Machine-learning estimates for materials that may not exist.

| formula | symmetry | method | maximum sphere-projected spin moment [Bohr magnetons] |
|---|---|---|---|
| C15Cr5La12 | P-62m, #189 | ML-r²SCAN | 1.1 |
| CrTe | P4/nmm | ML-r2SCAN+rVV10 | 3.5 |